Surrogate-model predictions

Q: What does ML-r2SCAN+rVV10 give for Pnma PtSi(100) on P42/mnm SnO2(101) (remark: this method failed a lab check: work of separation)?
A: The ideal work of separation (W_sep) is 2 J m⁻².

Task: estimate the ML-r2SCAN+rVV10 result for Fm-3m Rh2P(100) on Fm-3m ZrB12(100).
Answer: ideal work of separation (W_sep) 4.9 J m⁻²

Q: What does ML-r2SCAN+rVV10 give for Fd-3m LaRh2(111) on P63mc GaN(0001)B (remark: this method failed a lab check: work of separation)?
A: The ideal work of separation (W_sep) is 3.6 J m⁻².

Task: estimate the ML-r2SCAN+rVV10 result for Pt(111) on Ni2Si(101) (Co2Si structure) (remark: this method has passed no lab check, and failed one on pairs that react).
Answer: separation work 4.2 J m⁻²